Machine-learning estimates for known or invented materials (not calculations)

With ML-HSE06 with spin–orbit coupling, we obtain for the Al0.875Ga0.125As0.9375Sb0.0625/AlAs0.375P0.625 heterojunction, strained to AlP (110) (remark: this method failed a lab check) a barrier height for holes going from Al0.875Ga0.125As0.9375Sb0.0625 to AlAs0.375P0.625 of 0.7 eV. Calculations on the In0.0625Ga0.9375As0.6875P0.3125/GaAs0.5P0.5 heterojunction, strained to GaAs (001) with ML-HSE06 with spin–orbit coupling (remark: this method failed a lab check) yield a barrier height for holes going from In0.0625Ga0.9375As0.6875P0.3125 to GaAs0.5P0.5 of 0.0 eV. Calculations on the MgS0.8125Te0.1875/Al0.5625Ga0.4375As heterojunction, strained to GaAs (001) with ML-HSE06 with spin–orbit coupling (remark: this method failed a lab check) yield a barrier height for holes going from MgS0.8125Te0.1875 to Al0.5625Ga0.4375As of -1.2 eV. With ML-HSE06 with spin–orbit coupling, we obtain for the In0.75Al0.125Ga0.125As/In0.0625Al0.1875Ga0.75As0.375P0.0625Sb0.5625 heterojunction, strained to InP (001) (remark: this method failed a lab check) a barrier height for holes going from In0.75Al0.125Ga0.125As to In0.0625Al0.1875Ga0.75As0.375P0.0625Sb0.5625 of -0.4 eV. Calculations on the AlAs0.5Sb0.5/In0.125Al0.3125Ga0.5625Sb heterojunction, strained to InAs (001) with ML-HSE06 with spin–orbit coupling (remark: this method failed a lab check) yield a barrier height for holes going from AlAs0.5Sb0.5 to In0.125Al0.3125Ga0.5625Sb of -0.6 eV. Calculations on Al0.0625Ga0.9375As0.1875Sb0.8125/In0.25Ga0.75As on GaSb(001) with ML-HSE06 with spin–orbit coupling (remark: this method failed a lab check) yield a barrier height for holes going from Al0.0625Ga0.9375As0.1875Sb0.8125 to In0.25Ga0.75As of 0.2 eV. Calculations on the Si0.71875Ge0.28125/Si0.4375Ge0.5625 heterojunction, strained to GaAs (110) with ML-HSE06 with spin–orbit coupling (remark: this method failed a lab check) yield a barrier height for holes going from Si0.71875Ge0.28125 to Si0.4375Ge0.5625 of -0.1 eV. Calculations on the In0.375Ga0.625As0.6875Sb0.3125/In0.5Ga0.5Sb heterojunction, strained to In0.9375Ga0.0625As (110) with ML-HSE06 with spin–orbit coupling (remark: this method failed a lab check) yield a barrier height for holes going from In0.375Ga0.625As0.6875Sb0.3125 to In0.5Ga0.5Sb of -0.5 eV. With ML-HSE06 with spin–orbit coupling, we obtain for InAs0.9375P0.0625/In0.5Ga0.5As on GaAs(110) (remark: this method failed a lab check) a barrier height for holes going from InAs0.9375P0.0625 to In0.5Ga0.5As of 0.2 eV. With ML-HSE06 with spin–orbit coupling, we obtain for the Zn0.9375Cd0.0625Se/ZnSe heterojunction, strained to ZnSe (110) (remark: this method failed a lab check) a barrier height for holes going from Zn0.9375Cd0.0625Se to ZnSe of 0.0 eV. With ML-HSE06 with spin–orbit coupling, we obtain for Ge0.90625Sn0.09375/Ge0.9375Sn0.0625 on GaAs(001) (remark: this method failed a lab check) a barrier height for holes going from Ge0.90625Sn0.09375 to Ge0.9375Sn0.0625 of 0.1 eV. With ML-HSE06 with spin–orbit coupling, we obtain for Si0.375Ge0.625/Si on ZnSe0.9375Te0.0625(110) (remark: this method failed a lab check) a barrier height for holes going from Si0.375Ge0.625 to Si of 0.4 eV.